# Output of a DFT surrogate for materials that may not exist

ML-DFT-r2SCAN run on orthorhombic LaPt3Ge in Cmcm finished: ε′(633 nm) = 0
ML-DFT-r2SCAN run on Ti2AuCu3 in Fddd finished: ε′(633 nm) = -1
ML-DFT-r2SCAN run on trigonal Ca2RuGa6 in P-3m1 finished: ε′(633 nm) = -9
ML-DFT-r2SCAN run on hexagonal Pt2PdP in P6/mmm finished: ε′(633 nm) = -1
ML-DFT-r2SCAN run on monoclinic AgIn5 in C2/m finished: ε′(633 nm) = -37
ML-DFT-r2SCAN run on Fe2IrSn3 in Cmmm finished: ε′(633 nm) = -2
ML-DFT-r2SCAN run on TaIrMg in Imm2 finished: ε′(633 nm) = 5
ML-DFT-r2SCAN run on tetragonal SrPt2GaAg in P4/nmm finished: ε′(633 nm) = -6
ML-DFT-r2SCAN run on orthorhombic Sr8Ni2Au3 in Cmmm finished: ε′(633 nm) = -8
ML-DFT-r2SCAN run on CuZn2TlSe4 in R3m finished: ε′(633 nm) = 6
ML-DFT-r2SCAN run on hexagonal Nd2Ga2Sn2Pd3Au3 in P6/mmm finished: ε′(633 nm) = -5
ML-DFT-r2SCAN run on orthorhombic In2Cr in Cmcm finished: ε′(633 nm) = -6